Machine-learning estimates, not calculations

crystal  symmetry  system  method  result
fcc Ag  -  substitutional Ga on the Ag sublattice diffusing with a Ag vacancy  estimated r2SCAN  kinetic barrier to long-range diffusion 0.56 eV
Ga2O3  C2/m  Re_Ga-V_Ga pair in the -2 charge state, β-phase  surrogate r2SCAN  long-range migration barrier 2.76 eV
NiSi  Pnma  In_Si–V_Si pair, orthorhombic  surrogate r2SCAN  migration barrier 1.96 eV
monoclinic ZrO2  -  Co_int in the +1 charge state  estimated HSE06  migration energy 2.77 eV
AlAs  F-43m  B hopping via vacancies, zinc-blende, on Al's site, paired with a vacancy of Al, charge -3  surrogate r2SCAN  migration energy 2.21 eV
cuprite Cu2O  -  diffusing Ta interstitials in the +2 charge state  surrogate r2SCAN  activation energy for migration 1.25 eV
ZrSiO4  I41/amd  substitutional C on the O sublattice diffusing with a O vacancy in the -2 charge state, zircon-type  surrogate r2SCAN  activation energy for migration 3.85 eV
SiC  F-43m  Ca hopping via vacancies, 3C, on C's site, paired with a vacancy of C, charge 0  ML-estimated r2SCAN  migration barrier 5.49 eV